A (112) slab of ordered In$_{0.75}$Ga$_{0.25}$P in #115 was studied in ML-r2SCAN+rVV10, where its surface energy equals 0.9 J/m².